Estimates, from a fitted model

Columns: ML-estimated volume per atom V₀ [Å³]; ML-estimated formation energy [eV/atom]
RbNpS₁.₉₅Se₀.₀₅O₈ 14.50 -2.13
NdPaS4 22.3 -2.03
Cl₂CrK₂O₁₂U 16.12 -1.42
Ca₂Na₂O₂S₄U 20.4 -2.26
PuIBrO5 18.07 -1.65
FO₆RbSeU 17.19 -2.28
RbU₀.₃W₀.₇SeClO₅ 18.94 -1.89
Ag₃Ge₂Pu 19.35 -0.28
RbTbH₂C₂UO₉ 13.04 -2.38
Cl₅H₅NNpRb 18.68 -1.35
CsNpS₂Se₈ (P2₁/c) 29.5 -0.57
ErK₃O₈Pa₂ 16.44 -3.33
C15H4Fe2O6U2 13.41 -0.62
Sr3UN4 17.40 -1.31
Al₈Au₄Pu 17.66 -0.47